Estimated by a model fitted to DFT

estimated r2SCAN+rVV10 run on film of hexagonal NbN (10-10) on rhombohedral KErS2 (0001) (remark: this method failed a lab check: work of separation) finished: W_sep = 0.41 J m⁻²
estimated r2SCAN+rVV10 run on film of rhombohedral MgPSe3 (0001) on orthorhombic AlInN2 (110) [wurtzite (10-10)] finished: W_sep = 0.51 J m⁻²
estimated r2SCAN+rVV10 run on film of orthorhombic SrCaSn (100) on rhombohedral AlF3 (01-12) finished: W_sep = 0.67 J m⁻²
estimated r2SCAN+rVV10 run on film of monoclinic ZrTe3 (001) on cubic ZrB12 (100) finished: W_sep = 0.82 J m⁻²
estimated r2SCAN+rVV10 run on P63/mmc Ti3Al(10-10) on P-3m1 CaMg2Sb2(10-11) (remark: this method failed a lab check: work of separation) finished: W_sep = 1.66 J m⁻²
estimated r2SCAN+rVV10 run on P63/m Nb3Te4(10-10) on R-3m NaN3(01-12) (remark: this method failed a lab check: work of separation) finished: W_sep = 0.71 J m⁻²
estimated r2SCAN+rVV10 run on film of face-centered cubic Al (111) on trigonal Ti3O (10-11) finished: W_sep = 3.41 J m⁻²
estimated r2SCAN+rVV10 run on P-4m2 InGaAs2(001) [zincblende (100)] on I-42m Cu2ZnGeSe4(001) finished: W_sep = 1.02 J m⁻²
estimated r2SCAN+rVV10 run on film of MgCu2-type HfMo2 (110) on trigonal SiO2 (10-10) (remark: this method failed a lab check: work of separation) finished: W_sep = 3.5 J m⁻²
estimated r2SCAN+rVV10 run on film of fluorite-type PtIn2 (110) on orthorhombic ScGe (010) finished: W_sep = 1.73 J m⁻²
estimated r2SCAN+rVV10 run on Zn (0001) bonded to fluorite-structured SrF2 (111) (remark: this method failed a lab check: a work of adhesion's change between two substrates) finished: W_sep = 0.32 J m⁻²
estimated r2SCAN+rVV10 run on P63/mmc Re(10-10) on P4132 Ta3Al2C(110) finished: W_sep = 4.79 J m⁻²
estimated r2SCAN+rVV10 run on film of cubic Mg2Ge (110) on tetragonal Ga2Te5 (101) finished: W_sep = 0.84 J m⁻²
estimated r2SCAN+rVV10 run on film of tetragonal Sn (101) on rhombohedral Fe2O3 (10-11) (remark: this method failed a lab check: work of separation) finished: W_sep = 1.19 J m⁻²
estimated r2SCAN+rVV10 run on film of cubic Si (111) on rhombohedral Ba2NF (0001) finished: W_sep = 1.51 J m⁻²
estimated r2SCAN+rVV10 run on Pm-3m BaNbO3(110) on I-42m Cu2ZnGeSe4(101) (remark: this method failed a lab check: work of separation) finished: W_sep = 1.29 J m⁻²
estimated r2SCAN+rVV10 run on film of orthorhombic Sc2Te3 (001) on mullite-type Bi2Al4O9 (100) finished: W_sep = 0.6 J m⁻²
estimated r2SCAN+rVV10 run on film of orthorhombic YCuS2 (100) on monoclinic In6S7 (001) finished: W_sep = 0.62 J m⁻²
estimated r2SCAN+rVV10 run on film of D03 LaMg3 (100) on A15 W (111) finished: W_sep = 3.39 J m⁻²
estimated r2SCAN+rVV10 run on Co (0001) bonded to TiAl-terminated antiperovskite-structured Ti3AlN (001) (remark: this method has passed no lab check, and failed one on pairs that react) finished: W_sep = 3.74 J m⁻²
estimated r2SCAN+rVV10 run on film of hexagonal GaN (11-20) on tetragonal BaO2 (001) finished: W_sep = 1.37 J m⁻²
estimated r2SCAN+rVV10 run on I41md TaAs(103) on Pmmn RuB2(001) finished: W_sep = 2.72 J m⁻²
estimated r2SCAN+rVV10 run on film of body-centered cubic Li (111) on β-Co (111) finished: W_sep = 2.15 J m⁻²
estimated r2SCAN+rVV10 run on Im-3m Nb(100) on Fm-3m Au(100) finished: W_sep = 4.02 J m⁻²
estimated r2SCAN+rVV10 run on C2/m TiO(20-1) on R-3m Bi3Se4(0001) finished: W_sep = 2.25 J m⁻²
estimated r2SCAN+rVV10 run on Pnnm PtGe2(010) on P63/mmc La(0001) finished: W_sep = 2.64 J m⁻²
estimated r2SCAN+rVV10 run on film of cubic Ir (111) on hexagonal ScTe (10-10) finished: W_sep = 2.07 J m⁻²
estimated r2SCAN+rVV10 run on film of cubic ScPt (110) on D0a Cu3Al (100) finished: W_sep = 2.87 J m⁻²
estimated r2SCAN+rVV10 run on film of tetragonal V8N (100) on cubic Ir (110) finished: W_sep = 6.5 J m⁻²
estimated r2SCAN+rVV10 run on film of tetragonal TaO2 (100) on hexagonal Nb3Se4 (10-10) finished: W_sep = 1.04 J m⁻²
estimated r2SCAN+rVV10 run on film of rhombohedral BaGeF6 (11-20) on zircon-type TaBO4 (110) finished: W_sep = 0.42 J m⁻²
estimated r2SCAN+rVV10 run on La (111) bonded to HfO2 (210) (polar orthorhombic hafnia type) (remark: this method failed a lab check: a work of adhesion's change between two substrates) finished: W_sep = 1.83 J m⁻²